Estimates, from a fitted model

# ML-estimated static dielectric constant; ML-estimated forbidden gap [electron-volts]; ML-estimated formation enthalpy [eV/at.]
Ca3.6Sr0.4LaY3O10 is 20 5.56 -3.59
TaSbSe5 is 29 0.88 -0.47
Ca2PrPO6 is 14 5.84 -3.41
CoH4Mo2O10Rb2 is 6.9 2.54 -1.69
Ba2Ge0.03Tb0.97NbCe0.018O6.04 (I4/m) is 38 3.77 -3.40
NaNb4P2S17Tl3 is 16 1.88 -0.78
Pb0.24Cd0.76F2 (Fm-3m) is 11 6.06 -2.41
Al0.7In0.3N is 10 3.69 -1.14
NaGdPdO3 is 13 1.66 -2.25
SmFeN2O8 is 10 2.64 -1.34
YTaS4 is 19 1.60 -1.59
Ce0.8Nd0.2TiTaO6 is 45 2.44 -3.44
WI3 is 6.6 1.42 -0.21
K3Na11P6RuO24 is 6.8 2.80 -2.42
Li8Be3.75Zn1.25B6O18 is 7.0 6.07 -2.65
Pb2SnCr0.8Fe0.2O6.5 (Fd-3m) is 39 1.81 -1.62
Ho4Ti(SO)4 is 26 0.99 -3.03
Na0.55Ag1.45MoO4 is 9 3.27 -1.47
Ba2NO3Ta is 41 2.05 -2.73
Ba1.92Ce0.04Nd0.04Mg0.9Mn0.1Ge2O7 is 9 3.89 -2.70
K4Sc3Sb5S14 is 22 1.82 -1.16
HoBrO is 13 5.61 -3.29
CeTiSbO6 is 24 2.49 -2.88
LiGdGeO4 is 11 5.68 -2.81